Estimates, from a fitted model

# ML-estimated band gap [electronvolts]; ML-estimated Debye temperature [kelvins]; ML-estimated zero-frequency dielectric constant; ML-estimated formation enthalpy [eV per atom]; ML-estimated atomic volume Ω [Å³]
ZnNa2Si2Te6 | 1.76 150 10.8 -0.51 30.7
Cd3SbTe2Cl7 | 2.95 160 15.2 -1.0 28.5
LaEr0.25Fe0.75S3 | 0.72 290 24.4 -1.8 21.4
Zn3SSe7 (Imm2, no. 44) | 1.92 210 12.8 -0.44 24.3
Sn2NdRbS6 | 1.85 220 15.0 -1.2 25.7
FeRbB3O6 | 3.23 440 6.1 -2.4 12.13
KLa3SiSe7 | 2.46 220 15.0 -1.8 26.8
BiTlSe3 | 0.66 140 57 -0.29 28.1